Gd₃Ga₂P (Cmmm, orthorhombic); ML-DFT (r2SCAN); bulk modulus 71 GPa
PdPt9Zn2 (P4/mmm), (114) surface; ML-r2SCAN+rVV10; work function 5.5 eV
GeSbTe3 (R-3); ML-r2SCAN+rVV10; shear modulus 14 GPa
LaScO₃/SrTi₀.₂₅Hf₀.₇₅O₃ heterojunction, pseudomorphic on KTa₀.₂₅Nb₀.₇₅O₃(001); an ML model of a dielectric-dependent hybrid + SOC (remark: this method failed a lab check); electron barrier from the first layer into the second -1.6 eV
Sr₀.₅Ba₀.₅HfO₃/Ba₀.₅Sr₀.₅Zr₀.₇₅Sn₀.₂₅O₃ heterojunction, pseudomorphic on KTaO₃(001); an ML model of a dielectric-dependent hybrid + SOC (remark: this method failed a lab check); electron barrier from the first layer into the second 0.1 eV
Mo (110)/ML PdSe₂ contact; ML-r2SCAN+rVV10 with HSE06 band edges (remark: this method failed a lab check); electron barrier 1.1 eV
CaAs4P2 (P42/mnm), (111) surface; ML-DFT (r2SCAN); work function 4.5 eV
KB2IrSeS3 (Pnma); ML-DFT (r2SCAN); formation energy -0.7 eV/atom
Sr2GeO4 (P21/c), neutral Ge vacancy, Ge-rich; ML-DFT (r2SCAN); formation energy 8.8 eV
ZnAlCrSe₄ (Imma, orthorhombic), neutral V_Al center, Al-rich; ML-DFT (r2SCAN); formation energy 4.9 eV
(210) Sr₃BeAl₈O₁₆ surface (P-4m2, tetragonal); ML-DFT (r2SCAN); surface energy 1.6 J/m2
SiN₀.₁₉O₁.₇₁ on ML WSe₂; ML-r2SCAN with hybrid band edges (remark: a learned potential made the glass; this method failed a lab check); electron barrier 2.2 eV
amorphous As55Sc21Y19Ti5 oxide; ML-DFT (r2SCAN) (remark: a learned potential made the glass); formation energy -2.7 eV/atom
amorphous Se₀.₅₂Ge₀.₁₉Sb₀.₁₇Si₀.₁₂; ML-hybrid DFT (HSE06) (remark: a learned potential made the glass); estimated gap without tail states 1.9 eV
(114) Zr₄SeC₅ surface (I4/mmm, tetragonal); ML-DFT (r2SCAN); work function 3.5 eV
Ca₆Al₂Ga₃Pd (P2₁/m, monoclinic); ML-DFT (r2SCAN); plasma frequency 2.3 eV
cubic PdAs₂ (110) contact on cubic Ge (111), fit 2; ML-r2SCAN+rVV10 with HSE06 band edges (remark: this method failed a lab check); electron barrier 0.7 eV
Y₂₄Al₇OsO₄₈ (Cm, monoclinic); ML-DFT (r2SCAN); electronic permittivity 3.8
hexagonal WS₂ (0001)/cubic GeTe (100) stack; ML-r2SCAN+rVV10 with HSE06 band edges; valence offset (film less substrate) -1.0 eV
RuNi₃P₂ (C2/m, monoclinic); ML-r2SCAN, quasi-harmonic to first order; mean linear thermal expansion at 300 K by r2SCAN 10 10⁻⁶/K
SiRh3 (Pm-3m), (110) surface; ML-DFT (r2SCAN); work function 4.6 eV
Ca3Pd7P2 (Amm2); ML-DFT (r2SCAN); bulk modulus 109 GPa
(101) Hf₂Sr surface (Pnma, orthorhombic); ML-r2SCAN+rVV10; work function 2.9 eV
Sr2Y2Al3TaO12 (P1), Li on Sr's site; ML-r2SCAN with HSE06 band edges (remark: further charges may be stable); transition level above valence band (0/-1) 1.1 eV
PbSn₀.₂₅Hf₀.₇₅O₃/SrSnO₃ heterojunction, pseudomorphic on LaScO₃(001); an ML model of a dielectric-dependent hybrid + SOC (remark: this method failed a lab check); electron barrier from the first layer into the second -0.4 eV
(011) Sr₉Cu₂Zn₄O₁₄ surface (C2/m, monoclinic), from the bulk band edges; ML-hybrid DFT (HSE06); ionization energy 4.8 eV
orthorhombic As₂O₅ (101)/cubic ZrO₂ (111) stack, fit 2; ML-r2SCAN+rVV10 with HSE06 band edges; valence offset (film less substrate) -0.5 eV
Ba3Mn7O10 (Pmmm); ML-r2SCAN+U+rVV10 (remark: without LO-TO splitting); highest zone-center phonon frequency 569 cm-1
Mn₄PdIn₃ (I4/mmm, tetragonal); ML-DFT (r2SCAN); bulk modulus 85 GPa
Sr6CaHf(BO3)6 (R-3), N on Hf's site; ML-hybrid DFT (HSE06) (remark: further charges may be stable); transition level above valence band (0/-1) 2.3 eV
Rb₂Mn₃Tl₂Ni₃O₁₂ (P-1, triclinic); ML-r2SCAN+U; formation energy -1.5 eV/atom
(101) Mn₅Pd₄Sn₃ surface (I4/mmm, tetragonal); ML-DFT (r2SCAN); work function 4.2 eV